Surrogate-model predictions

diamond cubic Si, O on Si's site next to interstitial Ni
functional: ML-HSE06
binding energy in the neutral charge state: 0.88 eV